{"formula": "Si32B7.5O30.8N29.6 glass", "xc": "ML-r²SCAN with HSE06's shift", "remark": "a learned potential made the glass; this method failed a lab check", "estimated Tauc-plot optical bandgap [eV]": 5.07}
{"formula": "amorphous Fe58Ge33Si9 oxynitride with 50% N", "xc": "ML-r²SCAN with HSE06's shift", "remark": "a learned potential made the glass; this method failed a lab check", "estimated Tauc-plot optical bandgap [eV]": 3.16}